ML-r²SCAN+rVV10 with HSE06 band edges gives the Fe(110)/1L GeS junction (remark: this method failed a lab check) an electron Schottky barrier of 1.09 eV.
ML-r²SCAN+rVV10 with HSE06 band edges gives the Ni(100)/1L PtTe2 junction (remark: this method failed a lab check) an electron Schottky barrier of 0.99 eV.
ML-r²SCAN+rVV10 with HSE06 band edges predicts that monolayer BiOCl on NiSi2(110) (remark: this method failed a lab check) has an electron Schottky barrier of -0.07 eV.
ML-r²SCAN+rVV10 with HSE06 band edges gives the CuZn(110)/1L GaSe junction (remark: this method failed a lab check) an electron Schottky barrier of 0.97 eV.
ML-r²SCAN+rVV10 with HSE06 band edges predicts that the Al(110)/1L α-In2Se3 (tetrahedral In down) junction (remark: this method failed a lab check) has an electron Schottky barrier of 0.15 eV.
ML-r²SCAN+rVV10 with HSE06 band edges predicts that the WSi2(110)/1L SnSe2 junction (remark: this method failed a lab check) has an electron Schottky barrier of 0.11 eV.
ML-r²SCAN+rVV10 with HSE06 band edges predicts that monolayer h-BN on Tl(10-10) (remark: this method failed a lab check) has an electron Schottky barrier of 2.29 eV.
ML-r²SCAN+rVV10 with HSE06 band edges predicts that the graphite/1L WSSe (S side down) junction (remark: this method failed a lab check) has an electron Schottky barrier of 0.49 eV.
ML-r²SCAN+rVV10 with HSE06 band edges predicts that the Tl(10-10)/1L MoS2 junction (remark: this method failed a lab check) has an electron Schottky barrier of 0.24 eV.
ML-r²SCAN+rVV10 with HSE06 band edges gives the ZrN(100)/1L PtS2 junction (remark: this method failed a lab check) an electron Schottky barrier of 0.90 eV.
ML-r²SCAN+rVV10 with HSE06 band edges predicts that the Ta(100)/1L BiOCl junction (remark: this method failed a lab check) has an electron Schottky barrier of -0.61 eV.
ML-r²SCAN+rVV10 with HSE06 band edges gives the Cu(110)/1L GeS junction (remark: this method failed a lab check) an electron Schottky barrier of 0.91 eV.
ML-r²SCAN+rVV10 with HSE06 band edges gives the Pb(111)/1L PtTe2 junction (remark: this method failed a lab check) an electron Schottky barrier of 0.62 eV.
ML-r²SCAN+rVV10 with HSE06 band edges gives the PdBi2/1L MoSSe (Se side down) junction (remark: this method failed a lab check) an electron Schottky barrier of 0.51 eV.
ML-r²SCAN+rVV10 with HSE06 band edges predicts that the Pt3Sn(111)/1L MoSe2 junction (remark: this method failed a lab check) has an electron Schottky barrier of 0.82 eV.
ML-r²SCAN+rVV10 with HSE06 band edges gives the In(101)/1L MoSSe (S side down) junction (remark: this method failed a lab check) an electron Schottky barrier of 0.18 eV.
ML-r²SCAN+rVV10 with HSE06 band edges predicts that the CoSi2(110)/1L GaTe junction (remark: this method failed a lab check) has an electron Schottky barrier of 0.64 eV.
ML-r²SCAN+rVV10 with HSE06 band edges predicts that the Sb(0001)/1L SnS2 junction (remark: this method failed a lab check) has an electron Schottky barrier of 0.21 eV.
ML-r²SCAN+rVV10 with HSE06 band edges predicts that the As(01-12)/1L WSi2N4 junction (remark: this method failed a lab check) has an electron Schottky barrier of 1.42 eV.
ML-r²SCAN+rVV10 with HSE06 band edges predicts that monolayer WSi2N4 on RhTe2 (remark: this method failed a lab check) has an electron Schottky barrier of 2.03 eV.
ML-r²SCAN+rVV10 with HSE06 band edges predicts that the TiS2/1L α-In2Se3 (tetrahedral In down) junction (remark: this method failed a lab check) has an electron Schottky barrier of 1.35 eV.
ML-r²SCAN+rVV10 with HSE06 band edges predicts that the 1T-TaSe2/1L PbI2 junction (remark: this method failed a lab check) has an electron Schottky barrier of 0.73 eV.
ML-r²SCAN+rVV10 with HSE06 band edges gives the Ni(111)/1L TiS3 junction (remark: this method failed a lab check) an electron Schottky barrier of 0.19 eV.
ML-r²SCAN+rVV10 with HSE06 band edges gives the Ag(111)/1L ZrNCl junction (remark: this method failed a lab check) an electron Schottky barrier of 0.12 eV.
ML-r²SCAN+rVV10 with HSE06 band edges predicts that the Ru(10-10)/1L WSe2 junction (remark: this method failed a lab check) has an electron Schottky barrier of 0.85 eV.
ML-r²SCAN+rVV10 with HSE06 band edges predicts that the CoSi2(110)/1L WSi2N4 junction (remark: this method failed a lab check) has an electron Schottky barrier of 1.78 eV.
ML-r²SCAN+rVV10 with HSE06 band edges predicts that the Tl(10-10)/1L SnSe2 junction (remark: this method failed a lab check) has an electron Schottky barrier of 0.05 eV.
ML-r²SCAN+rVV10 with HSE06 band edges gives the Pb(111)/1L GaTe junction (remark: this method failed a lab check) an electron Schottky barrier of 0.44 eV.
ML-r²SCAN+rVV10 with HSE06 band edges predicts that the Bi(0001)/1L phosphorene junction (remark: this method failed a lab check) has an electron Schottky barrier of 0.48 eV.
ML-r²SCAN+rVV10 with HSE06 band edges predicts that the Nb(100)/1L MoS2 junction (remark: this method failed a lab check) has an electron Schottky barrier of 0.85 eV.
ML-r²SCAN+rVV10 with HSE06 band edges predicts that monolayer phosphorene on NbC(100) (remark: this method failed a lab check) has an electron Schottky barrier of 0.17 eV.
ML-r²SCAN+rVV10 with HSE06 band edges gives the Ru(10-10)/1L InSe junction (remark: this method failed a lab check) an electron Schottky barrier of 1.02 eV.